The following values are all machine-learning estimates of the named functional's results, rather than calculations or measurements. Some random noise has been added.

The predicted total binding energy for a vacancy with one As and three Ga on neighbouring lattice sites in Si (remark: all defects neutral), using ML-estimated HSE, is about 5.64 eV.
The pair binding energy (neutral defects, positive = bound) that ML-estimated HSE assigns to the aluminum–cobalt complex (Al_Si–Coᵢ) in zinc-blende SiGe (F-43m, ordered alloy) is 1.4 eV.
For a system consisting of the Ru-Y pair (Ru_Si–Y_Ge) in zinc blende SiGe (an ordered alloy), the ML-estimated HSE binding energy of the complex (isolated defects minus complex) for neutral pair from neutral constituents is 2.0 eV.
The table lists the ML-estimated HSE binding energy E<sub>b</sub> (neutral pair from neutral constituents, energy cost of separating the pair) for As on Si's site next to interstitial Zr in zinc-blende SiGe (F-43m, an ordered alloy) as about 0.1 eV.
With the ML-estimated HSE functional, the interstitial trapping energy for an interstitial Ru atom attached to a vacant site bordered by four Te in substitutional positions in diamond cubic silicon (Fd-3m) (remark: all defects neutral) works out to about 0.4 eV.
The ML-estimated HSE binding energy Eb (neutral defects, isolated defects minus complex) for Mn on Si's site next to Y on Si's site in diamond cubic Si (Fd-3m) is 2.26 eV.
The ML-estimated HSE data give the E$_{bind}$ for neutral defects (isolated defects minus complex) for the complex formed by lithium at an interstitial site and zirconium at an interstitial site ($\mathrm{Li_{i}}$–$\mathrm{Zr_{i}}$) in zinc-blende SiGe (an ordered alloy) as 0.81 eV.
The ML-estimated HSE prediction for the binding energy (isolated defects minus complex) for neutral defects of the Ru–As complex (Ru(Si)–As(Si)) in zinc-blende SiGe (atomically ordered alloy) is 1.09 eV.
Modelling a Mo_i-N_i pair in diamond-cubic germanium (Fd-3m, No. 227) with ML-estimated HSE, one finds that the Eb (neutral pair from neutral constituents, positive means attraction) is 2.3 eV.
Using ML-estimated HSE, we find that the total cluster binding energy for a complex of one vacancy and three Mg and one Sn on adjoining lattice sites in diamond cubic Si (Fd-3m) (remark: all defects neutral) is 5.9 eV.
